Learned estimates of DFT results for known or invented materials (not simulated directly)

ML-r²SCAN+U shifted to the HSE06 gap gives CsCuF6Fe [P1] a reciprocal dispersive power of 46.5.
ML-r²SCAN+rVV10 shifted to the HSE06 gap predicts that C12H28Rb2MgN12O22 [P-1] has a reciprocal dispersive power of 45.7.
ML-r²SCAN shifted to the HSE06 gap gives CsF12In3Tl2 [R-3m] a reciprocal dispersive power of 42.2.
ML-r²SCAN+rVV10 shifted to the HSE06 gap gives Br8Mo3Yb [I2_13] a reciprocal dispersive power of 10.4.